Properties predicted by machine learning for real and hypothetical materials.

[ML-r2SCAN meta-GGA] orthorhombic AlPt₂ (Immm, #71): reflectance (633 nm) = 57.3 %
[ML-r2SCAN meta-GGA] tetragonal MgNb₅O₈ (P4/m, #83): reflectance (633 nm) = 35.6 %
[ML-r2SCAN meta-GGA] cubic YCuGaCr (F4̄3m, #216): reflectance (633 nm) = 54.0 %
[ML-r2SCAN meta-GGA] orthorhombic RhFe₃B₄ (Pmm2, #25): reflectance (633 nm) = 53.1 %
[ML-r²SCAN+rVV10] Y2Pd2Se (R-3m): reflectance (633 nm) = 43.6 %
[ML-r2SCAN meta-GGA] orthorhombic Hf₂ZrCoCu₂Ga₃ (Amm2, #38): reflectance (633 nm) = 50.8 %
[ML-r2SCAN meta-GGA] cubic Sr₈Ca₁₆Y₆Mg₃ (P4̄3m, #215): reflectance (633 nm) = 68.2 %
[ML-r2SCAN meta-GGA] orthorhombic AuCd (Pmma, #51): reflectance (633 nm) = 77.9 %
[ML-r²SCAN+U] rhombohedral Cu₃Co₃O₈ (R3̄m, #166): reflectance (633 nm) = 28.3 %
[ML-r2SCAN meta-GGA] V12Sn3As (Pmmm): reflectance (633 nm) = 58.2 %
[ML-r2SCAN meta-GGA] triclinic Zn₄Cu₃Ag₂Ge₅ (P1, #1): reflectance (633 nm) = 70.3 %
[ML-r2SCAN meta-GGA] cubic ScTcMn₄ (F4̄3m, #216): reflectance (633 nm) = 56.2 %
[ML-r2SCAN meta-GGA] ScMoCo4 (F-43m): reflectance (633 nm) = 62.0 %
[ML-r2SCAN meta-GGA] hexagonal Sc₃RuGa₃Ag₂ (P6̄2m, #189): reflectance (633 nm) = 47.8 %
[ML-r2SCAN meta-GGA] Sc8P3OS3 (R-3m): reflectance (633 nm) = 34.1 %
[ML-r2SCAN meta-GGA] Cu15Al4Si (P4/mmm): reflectance (633 nm) = 75.1 %